Predictions of a model fitted to DFT for real and hypothetical materials (not first-principles results)

We ran ML-r2SCAN on the Ni2B/c-BN (001) metal-semiconductor junction and found that its interfacial energy γ is 4.18 J/m^2.

When YAg on AlGaAs2(110) is calculated with ML-r2SCAN, the interfacial energy γ is -1.08 J/m^2.

When the NiSb2/4H-SiC (000-1) metal-semiconductor junction is calculated with ML-r2SCAN, the interfacial energy γ is 1.55 J/m^2.

When the ScSn2/Ga2AsP (001) metal-semiconductor junction is calculated with ML-r2SCAN, the interfacial energy γ is 0.04 J/m^2.